Estimated by a model fitted to DFT

Q: What does ML-HSE06 give for the Sn–N complex (Sn_C–N_Si) in 3C-silicon carbide (F4̄3m, cubic)?
A: The binding energy (positive if they attract) (N_Si(+1) + Sn_C(0) → N_Si–Sn_C(+1)) is 1.82 eV.